Rough figures, taken from calculations and perturbed at random

{"compound": "monoclinic HfO2", "space_group": "P2_1/c", "system": "F_i–C_O", "method": "approximate hybrid DFT (HSE06)", "remark": "C_O–F_i(+5) can rearrange into a lower defect; C_O–F_i(+5) may not be converged; C_O–F_i(+4) can rearrange into a lower defect; C_O–F_i can rearrange into a lower defect", "transition level above valence band (+5/+4) [eV]": 0.8}
{"compound": "theta-Al2O3", "space_group": "C2/m", "system": "N_O–Ga_Al", "method": "approximate hybrid DFT (HSE06)", "transition level above valence band (0/-1) [eV]": 2.3}
{"compound": "Si", "system": "Se_Si–N_Si", "method": "approximate hybrid DFT (HSE06)", "transition level above valence band (+1/0) [eV]": 1.25}
{"compound": "alpha-quartz SiO2", "system": "P_Si–Mg_Si", "method": "approximate hybrid DFT (HSE06)", "remark": "the host may rearrange around Mg_Si–P_Si(+1)", "transition level above valence band (+1/0) [eV]": 0.65}
{"compound": "beta-Ga2O3", "space_group": "C2/m", "system": "Li_Ga–In_Ga", "method": "approximate hybrid DFT (HSE06)", "transition level above valence band (0/-1) [eV]": 1.48}
{"compound": "cubic diamond (C)", "system": "O_C", "method": "approximate hybrid DFT (HSE06)", "transition level above valence band (+1/0) [eV]": 1.88}
{"compound": "AlN", "system": "v_N–Be_Al", "method": "approximate hybrid DFT (HSE06)", "transition level above valence band (+2/+1) [eV]": 1.78}
{"compound": "GaN", "system": "Li_Ga–Li_Ga", "method": "approximate hybrid DFT (HSE06)", "remark": "the host may rearrange around Li_Ga–Li_Ga(0); the host may rearrange around Li_Ga–Li_Ga(-1)", "transition level above valence band (0/-1) [eV]": 0.77}
{"compound": "InP", "system": "Sn_In–S_P", "method": "approximate hybrid DFT (HSE06)", "transition level above valence band (+2/0) [eV]": 0.86}
{"compound": "4H-SiC", "system": "substitutional vanadium impurity at the Si site adjacent to a substitutional P impurity at the Si site", "method": "approximate hybrid DFT (HSE06)", "transition level above valence band (+1/0) [eV]": 1.34}